Estimates for ideal, clean interfaces

{"formula": "TiIr3(111) on BaO(100)", "xc": "ML-r2SCAN+rVV10", "remark": "this method failed a lab check: work of separation", "ideal work of separation [J/m2]": 1.2}
{"formula": "Zr3Al3C5(0001) on Pd13Te3(111)", "xc": "ML-r2SCAN+rVV10", "ideal work of separation [J/m2]": 3.57}
{"formula": "bcc W(110) on ThNi2(0001)", "xc": "ML-r2SCAN+rVV10", "ideal work of separation [J/m2]": 4.87}
{"formula": "Rh(111) on In2Ge2O7(110)", "xc": "ML-r2SCAN+rVV10", "remark": "this method failed a lab check: work of separation", "ideal work of separation [J/m2]": 1.6}
{"formula": "NdMg2(111) on RbO(001)", "xc": "ML-r2SCAN+rVV10", "remark": "this method failed a lab check: work of separation", "ideal work of separation [J/m2]": 0.27}
{"formula": "Fm-3m Pt(110) on Pm-3n Nb3Ge(100)", "xc": "ML-r2SCAN+rVV10", "ideal work of separation [J/m2]": 6.02}
{"formula": "Pm-3m Ni3Si(110) on P4/mcc NbTe4(100)", "xc": "ML-r2SCAN+rVV10", "ideal work of separation [J/m2]": 2.04}
{"formula": "LuMg(100) on CaS(100)", "xc": "ML-r2SCAN+rVV10", "remark": "this method failed a lab check: work of separation", "ideal work of separation [J/m2]": 0.95}
{"formula": "CuAu(101)–NaTaO3(120) interface", "xc": "ML-r2SCAN+rVV10", "remark": "this method failed a lab check: a work of adhesion's change between two substrates", "ideal work of separation [J/m2]": 0.55}
{"formula": "Cs2SnCl6(110) on rhombohedral LaAlO3(10-14)", "xc": "ML-r2SCAN+rVV10", "ideal work of separation [J/m2]": 0.39}
{"formula": "SrMg2Sb2(0001) on Te2O5(001)", "xc": "ML-r2SCAN+rVV10", "ideal work of separation [J/m2]": 0.92}
{"formula": "Sn(101) on Ti2Se(100)", "xc": "ML-r2SCAN+rVV10", "ideal work of separation [J/m2]": 2.36}
{"formula": "Ir(001)–BiOCl(001) interface", "xc": "ML-r2SCAN+rVV10", "remark": "this method failed a lab check: a work of adhesion's change between two substrates", "ideal work of separation [J/m2]": 0.63}
{"formula": "HfB12(110) on InAs(110)", "xc": "ML-r2SCAN+rVV10", "remark": "this method failed a lab check: work of separation", "ideal work of separation [J/m2]": 1.93}
{"formula": "ZrSiSe(001) on NiMnSb(100)", "xc": "ML-r2SCAN+rVV10", "ideal work of separation [J/m2]": 1.32}
{"formula": "Al(110) on Hf5Si3(10-10)", "xc": "ML-r2SCAN+rVV10", "ideal work of separation [J/m2]": 3.46}
{"formula": "LaCu2(10-11) on NdSF(001)", "xc": "ML-r2SCAN+rVV10", "remark": "this method failed a lab check: work of separation", "ideal work of separation [J/m2]": 1.44}
{"formula": "Fm-3m Pd(110) on I4/m Zr5Te4(110)", "xc": "ML-r2SCAN+rVV10", "ideal work of separation [J/m2]": 2.84}
{"formula": "BaNbO3(110) on CdTe(110)", "xc": "ML-r2SCAN+rVV10", "remark": "this method failed a lab check: work of separation", "ideal work of separation [J/m2]": 0.55}
{"formula": "V3Sb(111) on TaO2(110)", "xc": "ML-r2SCAN+rVV10", "ideal work of separation [J/m2]": 2.9}
{"formula": "Zn(0001)–YF3(001) interface", "xc": "ML-r2SCAN+rVV10", "remark": "this method failed a lab check: a work of adhesion's change between two substrates", "ideal work of separation [J/m2]": 0.42}
{"formula": "Ca(001)–ThO2(110) interface", "xc": "ML-r2SCAN+rVV10", "remark": "this method failed a lab check: a work of adhesion's change between two substrates", "ideal work of separation [J/m2]": 0.83}
{"formula": "CoSi(110) on Sc2Se3(001)", "xc": "ML-r2SCAN+rVV10", "remark": "this method failed a lab check: work of separation", "ideal work of separation [J/m2]": 0.94}
{"formula": "Au(110) on RuAl2(001)", "xc": "ML-r2SCAN+rVV10", "remark": "this method failed a lab check: work of separation", "ideal work of separation [J/m2]": 2.79}
{"formula": "IrO2(100) on PrN(100)", "xc": "ML-r2SCAN+rVV10", "remark": "this method failed a lab check: work of separation", "ideal work of separation [J/m2]": 2.46}
{"formula": "TiC(100) on ZrB2(10-11)", "xc": "ML-r2SCAN+rVV10", "ideal work of separation [J/m2]": 2.93}
{"formula": "Nb3Pt(110) on ZnGeN2(010)", "xc": "ML-r2SCAN+rVV10", "remark": "this method failed a lab check: work of separation", "ideal work of separation [J/m2]": 3.38}
{"formula": "CdTe(110) on CuAlSe2(110)", "xc": "ML-r2SCAN+rVV10", "ideal work of separation [J/m2]": 0.36}
{"formula": "P4/mmm TiAlN2(110) [rock salt (100)] on F-43m CdS(100)", "xc": "ML-r2SCAN+rVV10", "remark": "this method failed a lab check: work of separation", "ideal work of separation [J/m2]": 1.08}
{"formula": "Ta5B6(010) on CdUO4(010)", "xc": "ML-r2SCAN+rVV10", "remark": "this method failed a lab check: work of separation", "ideal work of separation [J/m2]": 1.65}
{"formula": "P6/mmm AlB2(0001) on P63/mmc NiAs(10-11)", "xc": "ML-r2SCAN+rVV10", "ideal work of separation [J/m2]": 2.74}
{"formula": "Ca(111)–Li-terminated LiAlO2(101) interface", "xc": "ML-r2SCAN+rVV10", "remark": "this method failed a lab check: a work of adhesion's change between two substrates", "ideal work of separation [J/m2]": 0.72}